Surrogate-model predictions

estimated HSE06 predicts that Na on Zr's site next to Ti on Zr's site in HfZrO4 (Pc) (an ordered alloy) has a binding energy (positive if they attract) (Na_Zr(-1) + Ti_Zr(0) → Na_Zr–Ti_Zr(-1)) of 0.49 eV.
ML-estimated HSE06 gives a defect pair of a F substitutional on N and the Na interstitial (F(N)–Na(i)) in gallium nitride (GaN) a binding energy (positive if they attract) (between neutral defects) of 0.44 eV.
ML-estimated HSE06 gives a defect pair of a substitutional Bi atom and the Na interstitial (Bi(Si)–Na(i)) in Si a binding energy (positive if they attract) (Bi_Si(0) + Na_i(+1) + e⁻ → Bi_Si–Na_i(0)) of 0.18 eV.
ML-predicted HSE06 predicts that a defect pair of an Al substitutional on Hf and the N interstitial (Al(Hf)–N(i)) in o-HfO2 (Pca21) has a binding energy (positive if they attract) (Al_Hf(-1) + N_i(+1) → Al_Hf–N_i(0)) of 1.06 eV.